# Predictions of a model fitted to DFT for possibly hypothetical materials (not simulated directly)

cadmium iodide (CdI2) [R-3m] by ML-r²SCAN+rVV10 -> Debye temperature 128 K
intermetallic Ni3In2Bi5 [P-1] by ML-r²SCAN+rVV10 -> Debye temperature 169 K
GePtThAl2 [P4/nmm] by ML-r2SCAN meta-GGA -> Debye temperature 318 K
ZrAg4Sb2Rh [P4mm] by ML-r2SCAN meta-GGA -> Debye temperature 221 K
intermetallic Ag6RhPt [Amm2] by ML-r²SCAN+rVV10 -> Debye temperature 233 K
intermetallic Y2AgLi16 [R3m] by ML-r2SCAN meta-GGA -> Debye temperature 280 K
intermetallic CaMg2Al2In4 [P-4m2] by ML-r2SCAN meta-GGA -> Debye temperature 231 K
intermetallic TaNi5 [P-62m] by ML-r2SCAN meta-GGA -> Debye temperature 401 K
strontium nitride (Sr2N) [R-3m] by ML-r2SCAN meta-GGA -> Debye temperature 191 K
Ca5GeO6 [C2/m] by ML-r²SCAN+U -> Debye temperature 597 K
Bi6IrO12 [R-3] by ML-r2SCAN meta-GGA -> Debye temperature 227 K
MgPa2Zr3 [P4/mmm] by ML-r2SCAN meta-GGA -> Debye temperature 240 K
cobalt germanide (Co7Ge3) [R-3] by ML-r2SCAN meta-GGA -> Debye temperature 402 K
strontium lead fluoride (SrPbF6) [R3m] by ML-r2SCAN meta-GGA -> Debye temperature 242 K
Ca2Pd6Ga [C2/m] by ML-r2SCAN meta-GGA -> Debye temperature 272 K
Y2MgRh4Ga3 [P-4m2] by ML-r2SCAN meta-GGA -> Debye temperature 233 K
CaSr2SbAs [P2_1/m] by ML-r²SCAN+rVV10 -> Debye temperature 212 K
intermetallic MgRhCuZn [Pmmm] by ML-r2SCAN meta-GGA -> Debye temperature 393 K
intermetallic Ba2Ag3Ga4Bi [P-4m2] by ML-r2SCAN meta-GGA -> Debye temperature 187 K
NbO(AsO4) [P4/nmm] by ML-r2SCAN meta-GGA -> Debye temperature 498 K
beryllium lanthanum molybdenum oxide (Be2LaMoO6) [P2_1/c] by ML-r²SCAN+U -> Debye temperature 537 K
intermetallic Yb2Pt [Pnma] by ML-r2SCAN meta-GGA -> Debye temperature 163 K
Sn2Y20Te5C3N10 [Cmm2] by ML-r2SCAN meta-GGA -> Debye temperature 410 K
intermetallic Mg3Ir4 [I4/mmm] by ML-r2SCAN meta-GGA -> Debye temperature 333 K
PtIr2Mg3Ho2La [Amm2] by ML-r2SCAN meta-GGA -> Debye temperature 230 K
CuInNb4SbSe [P4/mcc] by ML-r2SCAN meta-GGA -> Debye temperature 308 K
sodium ruthenium carbide (Na2RuC2) [P-3m1] by ML-r2SCAN meta-GGA -> Debye temperature 339 K
GaSiO2 [P2/c] by ML-r²SCAN+U -> Debye temperature 457 K
PbBe2(PO4)2 [P21/c] by ML-r2SCAN meta-GGA -> Debye temperature 458 K
copper nickel oxide (CuNi2O3) [Ama2] by ML-r²SCAN+U -> Debye temperature 531 K
C22H15Cl2O6P [P1] by ML-r²SCAN+rVV10 -> Debye temperature 266 K
NiCr9Zn6Mg2O24 [P2_1/m] by ML-r²SCAN+U -> Debye temperature 575 K